Formula & Space group & System & Functional & Remark & Result \\
\hline
Ba-Pd-In compound BaPd3In & #74 & - & ML-r²SCAN & - & shear modulus 23.4 GPa \\
vanadium digermanide/aluminum arsenide (110) contact & - & - & ML-r²SCAN & - & interfacial energy per unit area (γ_int) 1.24 J/m2 \\
NbAl2Te2I6Cl & #8 & - & ML-r2SCAN+rVV10 & - & hole effective mass m_p* 1.62 m_0 \\
InGaSb (In content 12.5%)–In0.0625Al0.5625Ga0.375Sb heterointerface on a (001) CdTe substrate & - & - & ML-HSE06 with spin–orbit coupling & this method failed a lab check & VBO (In0.125Ga0.875Sb relative to In0.0625Al0.5625Ga0.375Sb) 0.25 eV \\
ruthenium aluminide (111)/tantalum diboride (10-12) stack & - & - & ML-r2SCAN+rVV10 & this method failed a lab check & work of separation W_sep 5.69 J/m2 \\
Mg-Rh-Zn compound MgRh2Zn6 & #12 & - & ML-r²SCAN & - & unscreened plasma frequency ω_p from the r²SCAN functional 5.34 eV \\
TiV5W2 & I4/mmm & - & ML-r2SCAN+rVV10 & - & formation enthalpy 0.00 eV/atom \\
Mg5Au4Zn4 & P4/nbm & - & ML-r²SCAN & - & predicted energy gap 0.00 eV \\
La2O2(SO4) & Ccce & (110) surface & ML-r²SCAN & - & surface energy γ 0.67 J/m2 \\
thallium (10-10)/1L MoSSe (S side down) contact & - & - & ML-r2SCAN+rVV10 & - & unrelaxed work of separation W_sep 0.47 J/m2 \\
Hf in the Cu matrix (T = 800 K) & - & - & ML-r²SCAN & - & ΔG_seg at grain boundaries -0.83 eV \\
non-crystalline GeAsTeSe (atomic ratio Ge:As:Te:Se = 19:6:6:69) & - & - & ML-r²SCAN & a learned potential made the glass & static relative permittivity 9.0 \\
TbCu2F2 (terbium copper fluoride) & #129 & - & ML-r²SCAN & - & compression modulus 98 GPa \\
non-crystalline ZrGeAs (atomic ratio Zr:Ge:As = 5:40:55) & - & - & ML-r²SCAN & a learned potential made the glass & static relative permittivity 20.7 \\
silver (001)/dimolybdenum nitride (101) & - & - & ML-r2SCAN+rVV10 & this method failed a lab check & work of separation W_sep 2.13 J/m2 \\
MgTiMn2 & P4/mmm & - & ML-r²SCAN & - & formation enthalpy -0.01 eV/atom \\